Surrogate-model predictions

3C-SiC (F-43m), In on Si's site next to a vacancy of C by ML-predicted HSE06 hybrid DFT → pair binding energy (energy cost of separating the pair) for p-type limit, E_F = E_v 2.18 eV
m-HfO₂, complex of a Zr dopant on a Hf site and a P dopant on an O site (ZrHf–PO) by ML-HSE06 hybrid DFT → pair binding energy (energy cost of separating the pair) for P_O••••••• + Zr_Hf× → (P_O–Zr_Hf)••••••• 0.04 eV
monoclinic ZrO₂ (P2₁/c, #14), complex of a Mg dopant on a Zr site and a B dopant on a Zr site (MgZr–BZr) by ML-HSE06 hybrid DFT (remark: shallow levels aren't counted) → (+/0) defect level above the top of the valence band 0.83 eV
wurtzite AlN (P63mc), Be on Al's site next to Re on Al's site by surrogate HSE06 hybrid DFT (remark: shallow levels aren't counted) → (+/0) defect level above the top of the valence band 2.68 eV